{"formula": "calcium indium sulfide", "sg": "Fddd, No. 70", "case": "In on the Ca site (In_Ca)", "xc": "ML-r2SCAN with HSE06 band edges", "remark": "further charges may be stable", "transition level above valence band (0/-1) [eV]": 1.66}